A machine-learned model estimated all of the following values to approximate the stated functional; they are not calculations or measurements. Some random noise has been added.

For the pairing energy (neutral defects, > 0 is attractive) for a $\mathrm{V_{Zn}}$-$\mathrm{Cl_{S}}$ pair in zinc-blende ZnS (F-43m), the ML-estimated HSE06 value is about 3.7 eV.
For the pairing energy for neutral defects (isolated defects minus complex) of tungsten-site boron complexed with the tantalum interstitial in 2H-WS2 (P6_3/mmc, no. 194), ML-estimated HSE06 yields 4.7 eV.
For F on P's site next to F on P's site in zinc-blende GaP (F-43m), the ML-estimated HSE06 binding energy (neutral pair from neutral constituents, positive means attraction) is 1.4 eV.
In the ML-estimated HSE06 description of the Zr_N–Li_i pair in orthorhombic Si2N2O (Cmc21), the pairing energy for neutral defects (isolated defects minus complex) is about 4.16 eV.
For Sr on Ca's site next to interstitial F in CaF2 (Fm-3m), we find the ML-estimated HSE06 binding energy Eb (neutral defects, energy released on pairing) to be about 1.6 eV.
If ML-estimated HSE06 is used for a tellurium–sulfur defect pair (Te<sub>C</sub>–S<sub>C</sub>) in 4H-SiC (P6<sub>3</sub>mc), the resulting complex binding energy for neutral defects (isolated defects minus complex) is 0.0 eV.
The ML-estimated HSE06 prediction for the binding energy (positive if they attract) (between neutral defects) of a S atom occupying an O lattice site adjacent to a Cl atom occupying an O lattice site in HfSiO$_4$ (I4$_1$/amd, tetragonal) is about 0.1 eV.
Note on the Br_C-F_C complex in cubic diamond (C): binding energy (positive if they attract) (between neutral defects) with ML-estimated HSE06 is 6.5 eV.
Turning to Se on O's site next to interstitial Zn in HfZrO4 (Pc, an ordered alloy), the ML-estimated HSE06 pair binding energy (neutral defects, energy released on pairing) amounts to 0.5 eV.
With ML-estimated HSE06, the E_bind for neutral pair from neutral constituents (positive = bound) for the tin-silicon pair (Sn_{In}–Si_{Ga}) in ZnGaInO₄ (P2/m, alloy in an ordered configuration) is -0.4 eV.
Result for the complex formed by interstitial Zn and In replacing Zn (Zn(i)–In(Zn)) in ZnSe, ML-estimated HSE06 level, binding energy for neutral pair from neutral constituents (energy cost of separating the pair): 0.4 eV.
Within ML-estimated HSE06, the binding energy (positive if they attract) (between neutral defects) for Sc on La's site next to interstitial H in hexagonal La2O3 (P-3m1) comes to 1.33 eV.
The ML-estimated HSE06 data give the binding energy of the complex for neutral pair from neutral constituents (positive if bound) for the Liᵢ–B_Ga center in gallium arsenide as 0.12 eV.
